| crystal | space group | case | theory | remark | result |
|---|---|---|---|---|---|
| Sr3La5Hf2AlAg2(101) slab | Immm | - | ML-DFT (r2SCAN) | - | work function 2.74 eV |
| La2SnTe | Cmcm | - | ML-DFT (r2SCAN) | - | bulk modulus 55 GPa |
| Ba2ZnRuO6 | P2_1/c | point defect V_Ba×, Ba-rich | ML-DFT (r2SCAN) | - | formation energy 8.46 eV |
| Rb2Ti3Co3AgS9(100) slab | P2 | - | ML-r2SCAN+rVV10 | - | ionization energy 2.96 eV |
| bilayer CdC4O2H4Cl2 | - | - | ML-r2SCAN+rVV10 | this method failed a lab check | work of separation 0.287 J/m² |
| CoVN2 | P2_1/c | - | ML-DFT (r2SCAN) | - | shear modulus 103 GPa |
| amorphous Al71Ta29 oxide | - | - | ML-r2SCAN+rVV10 | a learned potential made the glass | density 5.10 g/cm³ |
| Mo(110) on top of scheelite-structured BaWO4(101) | - | - | ML-r2SCAN+rVV10 with HSE06 band edges | - | electron barrier 1.59 eV |
| amorphous La79Al21 oxynitride with 30% N | - | - | ML-DFT (r2SCAN) | a learned potential made the glass | static dielectric constant 25.8 |
| Sr7Hf(BO3)6 | R-3 | point defect Hf_Sr | ML-hybrid DFT (HSE06) | further charges may be stable | transition level above valence band (+1/0) 5.37 eV |
| Ru(0001) on top of orthorhombic perovskite-structured YAlO3(001) | - | - | ML-r2SCAN+rVV10 with HSE06 band edges | - | electron barrier 3.54 eV |
| tetragonal BaWO4(101)/tetragonal Sr3Ti2O7(001) | - | - | ML-r2SCAN+rVV10 with HSE06 band edges | - | valence offset (film less substrate) -1.97 eV |
| InAl2P3 | Cc | - | ML-r2SCAN+rVV10, quasi-harmonic to first order | - | mean linear thermal expansion at 300 K by r2SCAN 3.7 10⁻⁶/K |
| CuMg(OH)4(001) slab | P-1 | - | ML-r2SCAN+U+rVV10 | - | ionization energy 4.51 eV |
| MgBe3Se4 | I-42m | point defect Al_Be | ML-r2SCAN with HSE06 band edges | further charges may be stable | transition level above valence band (+1/0) 3.42 eV |
| CuGeO3 | R3c | Ge and Cu on each other's sites, charge: 0 | ML-DFT (r2SCAN) | - | energy to exchange two nearby atoms 1.56 eV |
| amorphous Sc13Se87 | - | - | ML-DFT (r2SCAN) | a learned potential made the glass | static dielectric constant 10.4 |
| BaSrPu2I12 | P2_1/m | - | ML-r2SCAN+U | - | formation energy -1.50 eV/atom |
| Ge3Bi4Sb3RhAu4 | C2 | - | ML-r2SCAN+rVV10 | - | shear modulus 28.0 GPa |
| AlCd on amorphous HfO2 with 4.5 O/nm² between them | - | - | ML-DFT (r2SCAN) | a learned potential made the glass; this method failed a lab check | effective work function 3.71 eV |
| hexagonal Pd2Si(11-21)/cubic ZnS(110), fit 3 | - | - | ML-r2SCAN+rVV10 with HSE06 band edges | this method failed a lab check | electron barrier 1.58 eV |
| cubic Li3Sb(111)/enargite Cu3AsS4(010) | - | - | ML-r2SCAN+rVV10 with HSE06 band edges | - | valence offset (film less substrate) 0.62 eV |
| largely disordered BaLa–a-ZrO2 interface | - | - | ML-DFT (r2SCAN) | a learned potential made the glass; this method failed a lab check | effective work function 3.51 eV |
| amorphous S83Si13Ta4 oxide | - | - | ML-r2SCAN with HSE06's shift | a learned potential made the glass; this method failed a lab check | estimated Tauc gap 5.80 eV |